ML-r2SCAN+rVV10 gives orthorhombic PtBi₃ (space group Pnma, no. 62) a ΔEf of -0.13 eV per atom.
ML-r2SCAN+rVV10 gives HfSe₃ in bilayer form (remark: this method failed a lab check) an interlayer separation energy of 0.339 J m-2.
ML-RPBE gives the (0001) hexagonal PbTa₇O₁₉ surface (space group P6̄c2, no. 188) a ΔE_O (RPBE) of 2.82 eV.
ML-RPBE predicts that the (1 0 1) monoclinic Na₂Li₁₂Mg₃ZrZn₄ surface (space group C2, no. 5) has a RPBE-calculated adsorption energy E_ads for OH of -1.90 eV.
ML-r²SCAN gives triclinic RhSi₃P₃ (space group P1, no. 1) an average electron effective mass of 0.44 mₑ.
ML-r²SCAN gives hexagonal HfTi₂Al₂C₂ (space group P6̄m2, no. 187) a bulk modulus B of 146 GPa.
ML-r2SCAN with HSE06's shift gives amorphous Al67Ti17Si10B6 oxide (remark: a learned potential made the glass; this method failed a lab check) an estimated Tauc band gap of 4.37 eV.
ML-r²SCAN gives hexagonal Lu₆Bi₂As (space group P6̄2m, no. 189) a ΔEf of -0.77 eV per atom.
ML-r²SCAN gives ZrZn on top of ZnO(0001) a γ_int of -2.54 J m-2.
ML-r²SCAN gives Au alloyed with Pt (T = 800 K) a ΔG_seg (bulk → GB) of -0.06 eV.
ML-r2SCAN+rVV10 predicts that a-Ge₂₉Sb₂₂Te₁₇S₃₂ (at.%) (remark: a learned potential made the glass) has a gravimetric density of 4.67 g/cm3.
ML-r²SCAN predicts that triclinic Co₃BiTe₄Pd₁₆ (space group P1̄, no. 2) (remark: without LO-TO splitting) has a highest phonon wavenumber at q = 0 (without LO–TO splitting) of 216 1/cm.
ML-r²SCAN gives a neutral Te vacancy in Na14AlCd7Te15 (space group Ibam) (Te-rich) an energy of formation of 2.20 eV.
ML-r2SCAN+rVV10 predicts that the TiO₂(110) (brookite type)/Cu(111) interface (remark: this method failed a lab check) has a work of separation (WoS) of 0.85 J m-2.
an ML model of a dielectric-dependent hybrid with spin–orbit coupling gives KTa₀.₅Nb₀.₅O₃/Sr₀.₅Ca₀.₅TiO₃, strained to RbNbO₃ (001) (remark: this method failed a lab check) a CBM of Sr₀.₅Ca₀.₅TiO₃ relative to KTa₀.₅Nb₀.₅O₃ of 0.45 eV.
ML-r2SCAN+rVV10 predicts that GaS(0001) (P6₃/mmc)/KPrO₂(0001) (R3̄m) (remark: this method failed a lab check) has a work of interfacial separation of 0.24 J m-2.
ML-r²SCAN predicts that amorphous Sb58Sc31Y11 oxide (remark: a learned potential made the glass) has an estimated gap with tail states of 3.04 eV.
ML-HSE06 predicts that a La dopant on a Hg site (La(Hg)) in tetragonal MgHgCd₂Se₄ (space group I4̄2m, no. 121) (remark: further charges may be stable) has a (1+/0) donor level above the valence band of 1.63 eV.
ML-r²SCAN predicts that the (112̄0) hexagonal MgHfGe₃O₉ surface (space group P6̄c2, no. 188) has an ionisation energy of 7.42 eV.
ML-HSE06 on a learned potential's paths gives N migration by the interstitial mechanism in C24H20N2O12 (space group P-1) (charge: 2, path: the easiest) a barrier height for migration of 0.91 eV.
ML-r2SCANh predicts that EuTa7O19 (space group P321) has a high-frequency relative permittivity of 4.86.
ML-r2SCAN+U predicts that orthorhombic CsZnInF₆ (space group Imma, no. 74) has a ΔEf of -2.87 eV per atom.
ML-r²SCAN gives the (0 0 1) monoclinic Y₁₀Th₅Co₆ surface (space group C2/m, no. 12) a work function Φ of 2.95 eV.
ML-r2SCAN+D3 predicts that a-Si₄Sb₃₇Se₁₂S₄₇ (at.%) (remark: a learned potential made the glass) has a ΔEf of -0.25 eV per atom.